Surrogate-model predictions

At the surrogate r2SCAN+rVV10 level, Ti₆Ge₅ (010) grown on PdCu₃ (100) shows an interfacial work of separation of 3.3 J/m^2.
At the surrogate r2SCAN+rVV10 level, Pd₃Sn (111) grown on BaMg₂P₂ (0001) (remark: this method failed a lab check: work of separation) shows an interfacial work of separation of 1.5 J/m^2.
According to surrogate r2SCAN+rVV10, Ti₃Se₄ (10-10) grown on NiSb (0001) has an interfacial work of separation of 2.1 J/m^2.
At the surrogate r2SCAN+rVV10 level, I4/mmm In(001) on Fddd TiSi2(001) shows an interfacial work of separation of 1.6 J/m^2.
According to surrogate r2SCAN+rVV10, MoC (10-11) grown on Ag₃Sn (100) has an interfacial work of separation of 2.4 J/m^2.
According to surrogate r2SCAN+rVV10, Ti₃AlC (100) grown on Ag₂SiS₃ (001) (remark: this method failed a lab check: work of separation) has an interfacial work of separation of 1.8 J/m^2.
At the surrogate r2SCAN+rVV10 level, LaMg₃ (100) grown on Mg (0001) shows an interfacial work of separation of 1.4 J/m^2.
At the surrogate r2SCAN+rVV10 level, SrP (10-10) grown on TiNiSn (110) shows an interfacial work of separation of 2.1 J/m^2.
At the surrogate r2SCAN+rVV10 level, Nb (110) grown on SrPd₂ (110) shows an interfacial work of separation of 3.2 J/m^2.
At the surrogate r2SCAN+rVV10 level, P6/mmm TaB2(10-11) on P63/mmc Zr3Al3C5(0001) shows an interfacial work of separation of 2.5 J/m^2.
According to surrogate r2SCAN+rVV10, P63mc AlN(10-10) on Fm-3m CaSe(100) has an interfacial work of separation of 0.8 J/m^2.
According to surrogate r2SCAN+rVV10, TiN (001) on top of Si-terminated Ti₃SiC₂ (0001) (312 MAX structure) (remark: this method has passed no lab check, and failed one on pairs that react) has an interfacial work of separation of 1.8 J/m^2.
According to surrogate r2SCAN+rVV10, CaIr₂P₂ (10-10) grown on Sr₄As₂O (001) has an interfacial work of separation of 1.7 J/m^2.
At the surrogate r2SCAN+rVV10 level, P-3m1 Ti2O(01-11) on P63/mmc Cd(10-10) shows an interfacial work of separation of 2.2 J/m^2.
According to surrogate r2SCAN+rVV10, Cu₂CdSiTe₄ (001) grown on AgAlSe₂ (101) has an interfacial work of separation of 0.5 J/m^2.
At the surrogate r2SCAN+rVV10 level, TiTc (110) grown on V (100) shows an interfacial work of separation of 4.6 J/m^2.
According to surrogate r2SCAN+rVV10, VIr₃ (110) grown on hexagonal Co (10-10) has an interfacial work of separation of 4.3 J/m^2.
According to surrogate r2SCAN+rVV10, In (101) grown on ZnFe₂O₄ (110) (remark: this method failed a lab check: work of separation) has an interfacial work of separation of 1.3 J/m^2.
At the surrogate r2SCAN+rVV10 level, V₃Sn (100) grown on PrScO₃ (001) (remark: this method failed a lab check: work of separation) shows an interfacial work of separation of 2 J/m^2.
According to surrogate r2SCAN+rVV10, TiN (001) on top of Mo₂C (110) (ζ-Fe2N structure) (remark: this method has passed no lab check, and failed one on pairs that react) has an interfacial work of separation of 3 J/m^2.
According to surrogate r2SCAN+rVV10, TiAl (101) grown on YNi₂ (111) has an interfacial work of separation of 3.2 J/m^2.
According to surrogate r2SCAN+rVV10, AgIn₅Se₈ (001) grown on PdSe₂ (001) has an interfacial work of separation of 0.4 J/m^2.
According to surrogate r2SCAN+rVV10, TiRu (100) grown on hexagonal Co (10-10) has an interfacial work of separation of 4.7 J/m^2.
According to surrogate r2SCAN+rVV10, TaSi₂ (0001) grown on Os (0001) has an interfacial work of separation of 5.7 J/m^2.
At the surrogate r2SCAN+rVV10 level, PdGa (110) grown on Ta₂O₅ (111) (remark: this method failed a lab check: work of separation) shows an interfacial work of separation of 0.9 J/m^2.
At the surrogate r2SCAN+rVV10 level, ZrTe₃ (10-1) grown on RuIn₃ (101) (remark: this method failed a lab check: work of separation) shows an interfacial work of separation of 1.3 J/m^2.
According to surrogate r2SCAN+rVV10, Be (0001) on top of Ta₃N₅ (011) (pseudobrookite structure) (remark: this method failed its lab check) has an interfacial work of separation of 1.3 J/m^2.
At the surrogate r2SCAN+rVV10 level, R-3m Bi4Se3(0001) on Cmc21 Ag5SbS4(110) (remark: this method failed a lab check: work of separation) shows an interfacial work of separation of 0.4 J/m^2.
According to surrogate r2SCAN+rVV10, Pd₂Si (0001) grown on TiW (110) [bcc (110)] has an interfacial work of separation of 4 J/m^2.
At the surrogate r2SCAN+rVV10 level, ScSb (100) grown on PdP₂O₆ (010) (remark: this method failed a lab check: work of separation) shows an interfacial work of separation of 1.1 J/m^2.
At the surrogate r2SCAN+rVV10 level, V₃Si (110) grown on TiN (100) shows an interfacial work of separation of 3.3 J/m^2.
At the surrogate r2SCAN+rVV10 level, Pm-3m BaSnO3(110) on Fd-3m Ge(110) shows an interfacial work of separation of 1.7 J/m^2.